Surrogate-model predictions:

| compound | theory | remark | E-modulus [GPa] |
|---|---|---|---|
| ZrSrAlOxNy glass (Zr:Sr:Al = 61:32:7, O:N = 29:71) | ML-r2SCAN+rVV10 | a learned potential made the glass | 99 |